Machine-learning estimates, not calculations

When Al on W's site next to interstitial Cl in 2H-WS2 (P63/mmc) is calculated with ML-predicted hybrid DFT (HSE06) (remark: shallow levels aren't counted), the ε(1-/2-) − Ev is 0.84 eV. We ran surrogate hybrid DFT (HSE06) on the Cl_C–Clᵢ center in 3C-SiC (F4̄3m) (remark: shallow levels aren't counted) and found that its ε(4+/2+) − Ev is 0.27 eV. We ran ML-estimated hybrid DFT (HSE06) on Se on O's site next to Ti on Ga's site in beta-Ga2O3 (C2/m) (remark: shallow levels aren't counted) and found that its ε(1+/0) − Ev is 3.46 eV. When the B_Sn–C_Sn center in rutile SnO₂ is calculated with ML-predicted hybrid DFT (HSE06) (remark: shallow levels aren't counted), the ε(0/1-) − Ev is 1.51 eV. We ran ML-DFT (r2SCAN) on migration of the barium interstitial in GaAs (gallium arsenide) (F4̄3m) (zinc-blende, +2 charge state) and found that its migration barrier is 1.5 eV. We ran ML-estimated hybrid DFT (HSE06) on the Zn_Ge–Oᵢ center in alpha-Ge and found that its pairing energy ((Zn_Ge-Oᵢ)⁰ from Zn_Ge²⁻ + Oᵢ⁰ + 2 h⁺, energy released on pairing) is 0.21 eV. We ran ML-estimated hybrid DFT (HSE06) on migration of the tin interstitial in ZnS (zinc sulfide) (F4̄3m) (zinc-blende, +2 charge state) and found that its migration barrier is 1.05 eV. We ran estimated hybrid DFT (HSE06) on B on Zr's site next to Hf on Zr's site in monoclinic ZrO2 (P21/c) (remark: shallow levels aren't counted) and found that its ε(1+/0) − Ev is 0.69 eV. We ran estimated hybrid DFT (HSE06) on Al on Zn's site next to a vacancy of Zn in zinc-blende ZnSe (F-43m) and found that its pairing energy ((Al_Zn-V_Zn)¹⁻ from Al_Zn¹⁺ + V_Zn²⁻, energy released on pairing) is 0.86 eV. We ran ML-estimated hybrid DFT (HSE06) on the C_Ga–W_Ga center in wurtzite GaN (remark: shallow levels aren't counted) and found that its Ec − ε(3+/2+) is 1.69 eV. We ran estimated hybrid DFT (HSE06) on As on Si's site next to interstitial Mn in beta-Si3N4 (P63/m) and found that its pairing energy ((As_Si-Mnᵢ)³⁺ from As_Si¹⁺ + Mnᵢ²⁺, energy released on pairing) is -1.28 eV. When the In_Ti–Sn_Ti center in anatase TiO₂ is calculated with ML-estimated hybrid DFT (HSE06), the pairing energy (n-type limit, EF = Ec, energy released on pairing) is -0.03 eV. We ran surrogate hybrid DFT (HSE06) on the Al_Hf–Feᵢ center in monoclinic HfO₂ (P2₁/c) (remark: shallow levels aren't counted) and found that its Ec − ε(0/1-) is 1.66 eV. When the Cuᵢ–Oᵢ center in low quartz (SiO₂) is calculated with ML-hybrid DFT (HSE06), the pairing energy (p-type limit, EF = Ev, energy released on pairing) is -0.6 eV. We ran ML-predicted hybrid DFT (HSE06) on interstitial Be next to interstitial H in HfZrO4 (Pc) (an ordered alloy) (remark: shallow levels aren't counted) and found that its Ec − ε(1+/1-) is 1 eV. When the Ca_Al–Kᵢ center in rhombohedral LaAlO₃ (R3̄c) is calculated with ML-predicted hybrid DFT (HSE06), the pairing energy (neutral defects, energy released on pairing) is 5.1 eV. When the Cu_Al–Te_O center in theta-Al₂O₃ is calculated with ML-estimated hybrid DFT (HSE06), the pairing energy ((Cu_Al-Te_O)³⁺ from Cu_Al⁰ + Te_O³⁺, energy released on pairing) is 3.41 eV. We ran surrogate hybrid DFT (HSE06) on Fe on Al's site next to Y on Al's site in wurtzite AlN (P63mc) (remark: shallow levels aren't counted) and found that its ε(1+/0) − Ev is 0.55 eV. When the Cl_N–Mn_Si center in Si₂N₂O (Cmc2₁) is calculated with ML-predicted hybrid DFT (HSE06) (remark: shallow levels aren't counted), the ε(1+/0) − Ev is 3.3 eV. We ran ML-predicted hybrid DFT (HSE06) on the Ag_Cd–Si_Cd center in sphalerite-type CdTe and found that its pairing energy ((Ag_Cd-Si_Cd)¹⁺ from Ag_Cd¹⁻ + Si_Cd²⁺, energy released on pairing) is 0.64 eV. We ran estimated hybrid DFT (HSE06) on P on Ga's site next to interstitial Fe in zinc-blende GaSb (F-43m) and found that its pairing energy ((P_Ga-Feᵢ)⁰ from P_Ga⁰ + Feᵢ⁰, energy released on pairing) is 0.38 eV. When Ag on Si's site next to Sb on Si's site in diamond cubic Si (Fd-3m) is calculated with ML-predicted hybrid DFT (HSE06), the pairing energy ((Ag_Si-Sb_Si)¹⁻ from Ag_Si²⁻ + Sb_Si¹⁺, energy released on pairing) is 1.09 eV. When oxygen-vacancy-assisted migration of oxygen-site nitrogen in BeO (beryllium oxide) (P6₃mc) (wurtzite, +3 charge state) is calculated with estimated hybrid DFT (HSE06), the migration barrier is 2.46 eV. When As on O's site next to La on Zr's site in ZrSiO4 (I41/amd) is calculated with surrogate hybrid DFT (HSE06) (remark: shallow levels aren't counted), the ε(0/1-) − Ev is 3.08 eV.